Estimated by a model fitted to DFT

Task: estimate the ML-HSE06 result for Re on Al's site next to Ti on Al's site in 2H-AlN.
Answer: binding energy for all-neutral constituents 0.6 eV

Task: estimate the ML-estimated HSE06 result for a single Lu atom replacing Al as a nearest neighbour of Te substituting for O in θ-Al2O3 (remark: shallow levels aren't counted).
Answer: ε(+2/+1) above the valence band maximum 1.62 eV

Q: What does estimated HSE06 give for a vacancy left by a missing O atom and one Mn atom in an interstitial position on neighbouring sites in monoclinic HfO2 (remark: shallow levels aren't counted)?
A: The E(+1/0) − E_VBM is 4.08 eV.

Task: estimate the surrogate HSE06 result for one Lu atom in place of a host In atom directly beside P at a site normally held by In in In0.5Ga0.5As, with In and Ga in alternate (001) planes (the real alloy is mostly random) (remark: shallow levels aren't counted).
Answer: thermodynamic charge transition level (+1/0) from the valence band 0.54 eV

Task: estimate the estimated HSE06 result for beryllium replacing a silicon atom next to chlorine on the carbon site in 3C-SiC.
Answer: binding energy of the -1 complex 3.13 eV

Q: What does ML-r2SCAN give for interstitially diffusing Mn with charge +2 in GeO2 (rutile)?
A: The rate-limiting migration barrier is 0.56 eV.

Task: estimate the estimated HSE06 result for a copper interstitial paired with a manganese interstitial in diamond cubic Si in Fd-3m.
Answer: energy released by the reaction Cu_i(+1) + Mn_i(+1) → Cu_i–Mn_i(+2) 0.1 eV

Q: What does ML-HSE06 give for the nearest-neighbour pair of the V_O defect and Zr substituting for Hf in HfZrO4 in Pc (an ordered alloy) (remark: shallow levels aren't counted)?
A: The transition level above valence band (-1/-2) is 5.08 eV.

Q: What does estimated HSE06 give for Mo(i) carrying total charge +4 in zinc-blende CdTe?
A: The migration energy is 1.36 eV.

Task: estimate the ML-estimated r2SCAN result for the P_O–V_O complex carrying total charge 0 in SiO2 in P3221 (α-quartz).
Answer: migration barrier 4.23 eV

Task: estimate the estimated r2SCAN result for Ni-site F with an adjacent Ni vacancy in Ni in Fm-3m (fcc).
Answer: kinetic barrier to long-range diffusion 0.98 eV

Q: What does surrogate HSE06 give for the +2 state of interstitial Be in diamond?
A: The migration energy is 1.34 eV.